1. NbCu9Sn2 intermetallic (#123): ML-r2SCAN meta-GGA ΔE_f 0.0 eV/atom